A fitted model's guesses for known or invented materials

crystal & symmetry & case & functional & remark & result \\
\hline
trigonal Ag2C3Ta & P-3m1 & - & ML-r²SCAN & - & shear elastic modulus 72 GPa \\
Sb(01-12)–ML PtTe2 interface & - & - & ML-r²SCAN+rVV10 & - & unrelaxed work of separation W_sep 0.41 J/m² \\
monoclinic diboron trisulfide (B2S3) & P21/c & - & ML-r²SCAN+rVV10 & - & B0 17.2 GPa \\
orthorhombic calcium fluoride & - & sulfur interstitial defect (S_i) & an ML model of the study of a defect (r²SCAN, against HSE06's band edges) & further charges may be stable & energy of formation of the defect with the Fermi energy at the gap centre, in the growth limit that favours it 5.39 eV \\